{"compound": "Ba3Se2O9", "space_group": "P63/mmc", "system": "at 300 K", "method": "ML-r²SCAN", "heat capacity weighted anharmonic linewidth percent of frequency": 2.83}
{"compound": "C16H13NO3S", "space_group": "P-1, no. 2", "system": "temperature: 300 K", "method": "ML-r²SCAN", "heat capacity weighted anharmonic linewidth percent of frequency": 4.36}
{"compound": "HfSn2O4", "space_group": "Cmcm", "system": "at 300 K", "method": "ML-r²SCAN", "heat capacity weighted anharmonic linewidth percent of frequency": 3.18}
{"compound": "Ba4BiRuO8", "space_group": "Cmmm, no. 65", "system": "temperature: 300 K", "method": "ML-r2SCAN+U", "heat capacity weighted anharmonic linewidth percent of frequency": 5.91}
{"compound": "MnV2Te2S2", "space_group": "P-1", "system": "at 300 K", "method": "ML-r²SCAN", "heat capacity weighted anharmonic linewidth percent of frequency": 2.13}
{"compound": "Sr5CaS6", "space_group": "C2/m, no. 12", "system": "temperature: 300 K", "method": "ML-r2SCAN+rVV10", "heat capacity weighted anharmonic linewidth percent of frequency": 1.20}
{"compound": "VZnAgAuF8", "space_group": "P21/m", "system": "at 300 K", "method": "ML-r2SCAN+U", "heat capacity weighted anharmonic linewidth percent of frequency": 7.28}
{"compound": "Si2GePd3F18", "space_group": "P-1, no. 2", "system": "temperature: 300 K", "method": "ML-r²SCAN", "heat capacity weighted anharmonic linewidth percent of frequency": 3.83}
{"compound": "A-site-ordered spinel CuInCr4S8", "system": "temperature: 300 K", "method": "ML-r²SCAN", "heat capacity weighted anharmonic linewidth percent of frequency": 0.78}
{"compound": "Ag2ZnSnTe3S", "space_group": "Cm", "system": "at 300 K", "method": "ML-r2SCAN+rVV10", "heat capacity weighted anharmonic linewidth percent of frequency": 4.86}
{"compound": "Ca3Li2Cd2P4", "space_group": "P-3m1, no. 164", "system": "temperature: 300 K", "method": "ML-r²SCAN", "heat capacity weighted anharmonic linewidth percent of frequency": 2.42}
{"compound": "Sr2SiAsP8Au5", "space_group": "P21/c, no. 14", "system": "temperature: 300 K", "method": "ML-r²SCAN", "heat capacity weighted anharmonic linewidth percent of frequency": 2.52}